Estimates, from a fitted model

Columns: ML-estimated band gap [eV]; ML-estimated elastic modulus [GPa]
YMnH₅SO₇ (P1̄, No. 2) is 5.09 61
BaMn₂O₄ is 2.04 140
PrAgS₂ (P4̄2₁m, No. 113) is 2.06 75
GeWO₄ is 1.28 240
Al2.03Ag0.5Se1.97 is 2.00 53
Ag₃NbS₃.₅₂Se₀.₄₈ is 2.28 32
CAs₀.₁₅P₂.₈₅N₄Cl₇ is 4.83 13
CoGe0.6Si2.4O3 is 2.28 170
Ba₅La₈Zn₄O₂₁ (I4/m, No. 87) is 4.70 140
La₁.₅Dy₀.₅O₃ is 5.06 130
BiFS is 1.73 55
Rb2Na3V3O10 is 3.24 46
Li₂Ba₂PtO₅ is 2.26 100
KSi2As3 is 1.34 40
Al₀.₉₂Mn₀.₀₈N is 5.01 290
EuErO₃ is 3.92 180
Ba₂AgB₃ is 1.36 71
Cs2Au(BrO3)5 is 2.89 24
Sr0.95Ba0.05K2O2 is 4.15 60
Cs₃Bi₁.₁Sb₀.₉Br₉ is 2.39 18
MgZn₀.₂₅Cd₀.₇₅Sn₂As₄ is 0.75 63
Ba₀.₆₂Fe₀.₃₈S is 0.97 57
SmCdAsO is 1.67 100
Zn₅Fe₆S₁₄ is 1.09 78
Ba₀.₈Ca₀.₂AgP is 1.03 90
Dy₀.₀₄Bi₁.₉₆MoO₆ is 2.55 90
SrV₂Nb₂S₁₁ is 0.74 54
NaMgP2B is 2.14 47
Pb0.7Mn1.3O2 is 2.29 110
Al₀.₇₇In₀.₂₃As is 2.11 100
BaTa₂Ga₂Pt₃O₁₂ is 2.13 190
SnLiSbTe₃ (P2₁/c, No. 14) is 0.55 35